Estimates, from a fitted model

# ML-estimated band gap [eV]; ML-estimated enthalpy of formation from the elements [eV/atom]; ML-estimated bulk modulus [gigapascals]; ML-estimated Debye characteristic temperature [K]
F1 N1 Sn1: 2.63, -1.1, 120, 410
Gd2 Hg1 Se4: 1.42, -1.6, 60, 170
Fe0.91Ni0.09BiO3: 2.25, -1.5, 98, 310
Br3 La3 O6 W1: 3.58, -3.0, 83, 280
As2 Rb1 Se8 Sr1: 1.83, -0.63, 18.9, 160
BaZr0.8Fe0.2O3: 2.83, -3.4, 150, 490
Fe2.83O3.2Sb0.8: 1.20, -1.4, 114, 370
CuBi0.9In0.1PdSe3: 0.61, -0.36, 46.4, 180